# A fitted model's guesses for known or invented materials (not calculations)

BaAgTeF in No. 129, substitutional Sr on the Ag site | ML-HSE06 (remark: further charges may be stable) | transition level above valence band (+1/0) 2.24 eV
Sr2AlGeP in No. 11, substitutional Se on the P site | ML-HSE06 (remark: further charges may be stable) | transition level above valence band (+1/0) 0.65 eV
Ba2GaNbO6 in No. 225, substitutional Sn on the Ga site | ML-DD-RSH-CAM (remark: further charges may be stable) | transition level above valence band (+1/0) 4.96 eV
ZrS3 in Cmcm, F on S's site | ML-DD-RSH-CAM (remark: further charges may be stable) | transition level above valence band (+1/0) 1.92 eV
TiSnO4 in No. 8, substitutional Sb on the Sn site | ML-HSE06 (remark: further charges may be stable) | transition level above valence band (+1/0) 3.13 eV
Ba2TiS4 in No. 62, substitutional Nb on the Ti site | ML-r2SCAN+rVV10 with HSE06 band edges (remark: further charges may be stable) | transition level above valence band (+1/0) 2.36 eV
ScOCl in No. 59, substitutional Cr on the Sc site | ML-HSE06 (remark: further charges may be stable) | transition level above valence band (+1/0) 1.19 eV
Ga2SbAs in I-42d, As on Ga's site | ML-r2SCAN+rVV10 with HSE06 band edges (remark: further charges may be stable) | transition level above valence band (+1/0) 0.50 eV
LiC2O2 in C2/m, Cl on O's site | ML-HSE06 (remark: further charges may be stable) | transition level above valence band (+1/0) 1.71 eV
P2Te2O9 in No. 9, substitutional Mn on the Te site | ML-HSE06 (remark: further charges may be stable) | transition level above valence band (+1/0) 0.43 eV
AgAlSe2 in No. 122, substitutional Sb on the Se site | ML-HSE06 (remark: further charges may be stable) | transition level above valence band (+1/0) 0.36 eV
MgSiP2 in No. 33, substitutional Hf on the Mg site | ML-r2SCAN with HSE06 band edges (remark: further charges may be stable) | transition level above valence band (+1/0) 1.82 eV